Estimates for ideal, clean interfaces

| Crystal | Method | Remark | Ideal work of separation [J/m²] |
|---|---|---|---|
| ZnSnF6(11-20)/ZnV2O6(10-1) junction | ML-predicted r2SCAN+rVV10 | - | 0.6 |
| P-6m2 ZrTe(10-10) on I4/mmm Ba4Sb2O(001) | ML-predicted r2SCAN+rVV10 | this method failed a lab check: work of separation | 0.6 |
| Au(110)/AgCoO2(0001) junction | ML-predicted r2SCAN+rVV10 | this method failed a lab check: work of separation | 2.6 |
| P63/mmc TiSe(10-10) on Fm-3m NaCl(100) | ML-predicted r2SCAN+rVV10 | this method failed a lab check: work of separation | 0.2 |